ML-r²SCAN gives Ta4CuC2Te (space group P-6m2, No. 187) an interband ε2 at 1.25 eV of 36.
ML-r²SCAN predicts that SrCa2LaO4 (space group R-3m) has a λ_dip (reflectance) of 500 nm.
ML-r²SCAN predicts that ZnAu2GeN4 (space group I-42m) (at 300 K) has a tunnelling contribution as a percentage of thermal conductivity of 2.
ML-r²SCAN gives LaAu2Al3 (space group P6/mmm, No. 191) an imaginary part of the dielectric function at 633 nm of 25.
ML-r2SCAN+rVV10 with HSE06 band edges predicts that a film of HoTe(100) on Cu2GeSe3(010) (remark: this method failed a lab check; 4f levels left out) has a p-type barrier height of 0.6 eV.
ML-r²SCAN predicts that V15Fe10Mo2W3 (space group P4_2/mmc, No. 131) has a reflectance at 633 nm of 58 %.
ML-r2SCAN+rVV10 gives Pt3Sn(111) deposited on wurtzite-type ZnO(10−10) (remark: this method failed a lab check) a contact angle θ of 94 degrees.
ML-r2SCAN+rVV10 predicts that Sr2Rh2Bi3 (space group C2/m) has a localized surface plasmon resonance quality factor −ε1/ε2 at 633 nm of 0.1.